Estimates for ideal, clean interfaces

Cu3Al(001) [Pmmn]/Ir2Si(100) [Pnma] stack | ML-predicted r²SCAN+rVV10 | work of separation W_sep 3.99 J m-2